Q: What does ML-r2SCAN with HSE06's shift give for amorphous Si0.66Y0.18B0.08Al0.08Ox (remark: a learned potential made the glass; this method failed a lab check)?
A: The estimated Eg (Tauc) is 6.68 eV.

Task: estimate the ML-r2SCAN meta-GGA result for the (10-12) facet of Mg3Al2O6 in #193.
Answer: r²SCAN adsorption energy of H -0.34 eV

Q: What does ML-r2SCAN meta-GGA give for ZnCdCu3Pd3Se8 in #65?
A: The K0 is 83 GPa.

Q: What does ML-r2SCAN meta-GGA give for Rb2ZnSi3O8 in #1?
A: The average electron effective mass is 0.49 m_e.